Machine-learning estimates for possibly hypothetical materials.

[ML-DFT (r2SCAN)] Sr4RhPd2In in R-3m: plasmonic quality factor −ε_1/ε_2 at 633 nm = 0.5
[ML-DFT (r2SCAN)] Be2P2S7 in No. 5, evaluated at temperature T = 300 K: phonon frequency below which 90% of the heat is carried = 150 1/cm
[ML-r²SCAN+rVV10] Ba3Ge4SO6 in No. 12, evaluated at temperature T = 300 K: lattice thermal diffusivity α_L = 0.8 mm²/s
[ML-DFT (r2SCAN)] Y3Rh8Sb in No. 160: interband imaginary permittivity ε″ at 1 eV = 57
[ML-DFT (r2SCAN)] Ag2As5Ge2 in No. 2: plasmonic quality factor −ε_1/ε_2 at 633 nm = 0.0
[ML-hybrid DFT (HSE06)] LaV5Cl3O7 in No. 160: predicted smallest direct band-gap energy E_g,dir = 1.4 eV
[ML-r²SCAN+rVV10 shifted to the HSE06 gap] potassium hexachlorotellurate (K2TeCl6) in No. 225: direct contribution to the absorption coefficient at 589 nm = 0 per μm
[ML-r²SCAN+rVV10] Na3Ga2PaTe6 in No. 12: DFT+SOC formation energy = -0.8 eV atom⁻¹
[ML-hybrid DFT (HSE06)] NiCo2O6 in No. 64: predicted smallest direct band-gap energy E_g,dir = 2.6 eV
[ML-r²SCAN shifted to the HSE06 gap] CsKNaH3 in No. 11: ideal solar cell efficiency η (thickness L = 0.5 μm, direct absorption) = 0 %
[ML-DFT (r2SCAN)] CsPdBr6Cl12F in No. 2: bulk-to-shear modulus ratio = 2.0
[ML-hybrid DFT (HSE06)] SrZnV2O7 in No. 14: optical birefringence = 0.07